A sulfur-on-neodymium antisite defect (S(Nd)) in NdTlS2 in I2_13, #199 was studied in ML-r2SCAN+rVV10 with HSE06 band edges (remark: further charges may be stable; 4f levels left out), where its transition level above valence band (+1/0) equals 0.34 eV. Tungsten replacing tantalum (W(Ta)) in TaAlO4 in C2/m, #12 was studied in ML-DD-RSH-CAM (remark: further charges may be stable), where its transition level above valence band (+1/0) equals 4.65 eV. The hydrogen interstitial (H(i)) in GaSr3N3 in P6_3/m, #176 was studied in ML-HSE06 (remark: further charges may be stable), where its transition level above valence band (+1/0) equals 1.43 eV. Within ML-HSE06, nitrogen replacing sulfur (N(S)) in Au2Sr4BaS8 in I4/mmm, #139 (remark: further charges may be stable) is found to have a transition level above valence band (+1/0) of 0.90 eV. Within ML-HSE06, Ge on Sn's site in Rb2Au2SnSe4 in P-1 (remark: further charges may be stable) is found to have a transition level above valence band (+1/0) of 0.01 eV. Within ML-r2SCAN+rVV10 with HSE06 band edges, interstitial H in HgCd2S3 in Cc (remark: further charges may be stable) is found to have a transition level above valence band (+1/0) of 1.50 eV. Interstitial La in La2MoO6 in P212121 was studied in ML-r2SCAN with HSE06 band edges (remark: further charges may be stable), where its transition level above valence band (+1/0) equals 3.36 eV. Within ML-HSE06, silicon replacing gallium (Si(Ga)) in GaCdON in Pca2_1, #29 (remark: further charges may be stable) is found to have a transition level above valence band (+1/0) of 1.64 eV. Within ML-r2SCAN+rVV10 with HSE06 band edges, Br on Se's site in Mg2GeSe4 in Pnma (remark: further charges may be stable) is found to have a transition level above valence band (+1/0) of 1.78 eV. Tin replacing indium (Sn(In)) in orthorhombic InLiSe2 was studied in ML-DD-RSH-CAM (remark: further charges may be stable), where its transition level above valence band (+1/0) equals 2.48 eV. Zirconium replacing yttrium (Zr(Y)) in Y2O3 in Ia-3, #206 was studied in ML-PBE0 (remark: further charges may be stable), where its transition level above valence band (+1/0) equals 5.41 eV. Within ML-HSE06, niobium replacing titanium (Nb(Ti)) in TaTiGdO6 in P2_1/c, #14 (remark: further charges may be stable) is found to have a transition level above valence band (+1/0) of 4.13 eV.